Machine-learned estimates follow: all values approximate what the named method would give, and none is a calculation or measurement. Some random noise has been added.

The table lists the ML-r²SCAN relaxed separation work (lower of the values for leaving the impurity on the film or on the substrate) for the gold (001)-on-Hf-terminated orthorhombic perovskite-structured strontium hafnate (101) interface carrying an amount of Cr equivalent to 1 ML (remark: not checked against measurements) as 1.21 J/m2.
The value we adopt for the ML-HSE binding energy (positive if they attract) (between neutral defects) of P on B's site next to interstitial Ta in BN (F-43m) is 0.4 eV.
Going by ML-HSE, the binding energy of the complex (positive if bound) for neutral defects for the Mg<sub>Ge</sub>-Sb<sub>O</sub> associate in α-quartz GeO<sub>2</sub> should be about 5.1 eV.
Modelling the H–H complex (Hᵢ–Hᵢ) in zinc-blende Si₀.₅Ge₀.₅ (No. 216, ordered alloy phase) with ML-HSE, one finds that the binding energy (positive if they attract) (between neutral defects) is 2.3 eV.
The interstitial detachment energy (cost of moving the added interstitial far from the cluster, all species neutral) obtained with ML-HSE for Mo at an interstitial site added to a single Sn4V defect in α-Ge is about 2.0 eV.
For the bulk-to-interface segregation energy of a single Sb atom replacing Si sitting between the rhodium silicide film and the silicon (110) surface (remark: an idealized interface), ML-r²SCAN yields -0.9 eV.
According to ML-r²SCAN, the segregation energy (best interface site versus semiconductor bulk, negative values favour pile-up) for the S interstitial at the boundary between silicon (100) and a film of amorphous SiO$_{1.22}$N$_{0.52}$ (remark: an idealized interface; a learned potential made the glass) equals about -1.7 eV.
The table lists the ML-HSE binding energy of the complex (neutral pair from neutral constituents, energy cost of separating the pair) for S on O's site next to Sr on Zr's site in HfZrO4 (Pc, an ordered alloy) as 0.6 eV.
